Machine-learning estimates, not calculations

compound	symmetry	system	functional	remark	result
GaN	P63mc	W_Ga–V_Ga pair in charge state -2, wurtzite	estimated HSE06	-	migration barrier 2.85 eV
4H-SiC	-	P_C-Pt_Si complex	ML-predicted HSE06	shallow levels aren't counted	transition level above valence band (-1/-2) 2.61 eV
m-HfO2	-	V_Hf-O_i complex	estimated HSE06	shallow levels aren't counted	0/-2 level, VBM-referenced 1.98 eV